Estimated by a model fitted to DFT

Q: What does ML-r²SCAN+rVV10 give for MgTe2 (110) covered by RhTe (10-10) (remark: this method failed a lab check: work of separation)?
A: The ideal work of separation (W_sep) is 0.8 J/m^2.

Task: estimate the ML-r²SCAN+rVV10 result for Ge (111) covered by SrZn2P2 (0001).
Answer: ideal work of separation (W_sep) 1.4 J/m^2

Task: estimate the ML-r²SCAN+rVV10 result for VTc (110) covered by Au (111).
Answer: ideal work of separation (W_sep) 3.5 J/m^2

Q: What does ML-r²SCAN+rVV10 give for FeNi3 (111) covered by FePd (001)?
A: The ideal work of separation (W_sep) is 4.9 J/m^2.

Task: estimate the ML-r²SCAN+rVV10 result for SiC (100) [F-43m] covered by NbRuSb (100).
Answer: ideal work of separation (W_sep) 4.3 J/m^2

Q: What does ML-r²SCAN+rVV10 give for ScB12 (110) covered by YRh2 (110)?
A: The ideal work of separation (W_sep) is 4.9 J/m^2.

Q: What does ML-r²SCAN+rVV10 give for ε-GaSe (0001) covered by Sb (0001) (remark: this method failed a lab check: work of separation)?
A: The ideal work of separation (W_sep) is 0.2 J/m^2.

Task: estimate the ML-r²SCAN+rVV10 result for Pm-3m MgPd(100) on Fm-3m Au(111).
Answer: ideal work of separation (W_sep) 2.7 J/m^2

Q: What does ML-r²SCAN+rVV10 give for the Cu (001)/CoSi2 (110) (fluorite type) interface (remark: this method has passed no lab check, and failed one on pairs that react)?
A: The separation work is 3.3 J/m^2.

Q: What does ML-r²SCAN+rVV10 give for Pd13Te3 (111) covered by ZrB12 (111)?
A: The ideal work of separation (W_sep) is 3.4 J/m^2.

Task: estimate the ML-r²SCAN+rVV10 result for CeO2 (111) covered by cubic ZnS (111)A.
Answer: ideal work of separation (W_sep) 1 J/m^2

Task: estimate the ML-r²SCAN+rVV10 result for P63/mmc Re(0001) on Fd-3m YPt2(111).
Answer: ideal work of separation (W_sep) 4.2 J/m^2

Q: What does ML-r²SCAN+rVV10 give for Ta4AlC3 (0001) covered by ThN (100)?
A: The ideal work of separation (W_sep) is 2.3 J/m^2.

Task: estimate the ML-r²SCAN+rVV10 result for MgBr2 (0001) covered by HoTl (111) (remark: this method failed a lab check: work of separation).
Answer: ideal work of separation (W_sep) 0.5 J/m^2

Task: estimate the ML-r²SCAN+rVV10 result for Cmc21 Ge2ON2(110) on Pnma AlO2H(100).
Answer: ideal work of separation (W_sep) 0.8 J/m^2

Q: What does ML-r²SCAN+rVV10 give for P63mc ZnS(10-10) [4H polytype] on Pmn21 Cu2HgSiS4(010)?
A: The ideal work of separation (W_sep) is 0.6 J/m^2.